Surrogate-model predictions

{"formula": "Pnma LaInO3(100) on Fm-3m Li2S(110)", "xc": "surrogate r2SCAN+rVV10", "W_sep [J/m²]": 1.24}
{"formula": "La(111) on Sc2Si2O7(110) (thortveitite structure)", "xc": "surrogate r2SCAN+rVV10", "remark": "this method failed a lab check: a work of adhesion's change between two substrates", "W_sep [J/m²]": 1.25}
{"formula": "P21/m Ir4Si5(10-1) on P63/mmc Dy(0001)", "xc": "surrogate r2SCAN+rVV10", "W_sep [J/m²]": 3.86}
{"formula": "orthorhombic Ba3P4(110)/rhombohedral RbLaO2(0001)", "xc": "surrogate r2SCAN+rVV10", "W_sep [J/m²]": 0.58}
{"formula": "cubic TaIr3(111)/monoclinic Te2O5(100)", "xc": "surrogate r2SCAN+rVV10", "remark": "this method failed a lab check: work of separation", "W_sep [J/m²]": 2.76}
{"formula": "monoclinic CoGe(110)/WC-type ZrTe(10-10)", "xc": "surrogate r2SCAN+rVV10", "W_sep [J/m²]": 1.22}
{"formula": "β-Mo2N(100)/orthorhombic PtGe2(110)", "xc": "surrogate r2SCAN+rVV10", "W_sep [J/m²]": 2.42}
{"formula": "bcc Ta(110)/monoclinic ZnV2O6(001)", "xc": "surrogate r2SCAN+rVV10", "remark": "this method failed a lab check: work of separation", "W_sep [J/m²]": 2.85}